Estimates for ideal, clean interfaces

{"formula": "AlN (10-10) [P6₃mc] covered by CaO (100) [Fm-3m]", "xc": "ML-predicted r2SCAN+rVV10", "work of separation [J/m²]": 1.38}
{"formula": "MoC (11-20) [P-6m2] covered by WC (10-10) [P-6m2]", "xc": "ML-predicted r2SCAN+rVV10", "work of separation [J/m²]": 4.87}
{"formula": "Ti₃O (0001) [P-31c] covered by LaPd₃ (111) [Pm-3m]", "xc": "ML-predicted r2SCAN+rVV10", "work of separation [J/m²]": 3.79}
{"formula": "Pm-3m TiTc(100) on Fd-3m Si(100)", "xc": "ML-predicted r2SCAN+rVV10", "remark": "this method failed a lab check: work of separation", "work of separation [J/m²]": 5.2}
{"formula": "HfGeO₄ (001) [I4₁/a] covered by CaIr₂P₂ (10-10) [P3₂21]", "xc": "ML-predicted r2SCAN+rVV10", "work of separation [J/m²]": 1.46}
{"formula": "BiS₂ (10-1) [C2/m] covered by TiN (100) [Fm-3m]", "xc": "ML-predicted r2SCAN+rVV10", "remark": "this method failed a lab check: work of separation", "work of separation [J/m²]": 1.08}
{"formula": "YZn (110) [Pm-3m] covered by Nb₃Te (100) [Pm-3n]", "xc": "ML-predicted r2SCAN+rVV10", "work of separation [J/m²]": 3.07}
{"formula": "Pr₂O₂Te (101) [I4/mmm] covered by K₂PtS₂ (011) [Immm]", "xc": "ML-predicted r2SCAN+rVV10", "work of separation [J/m²]": 0.63}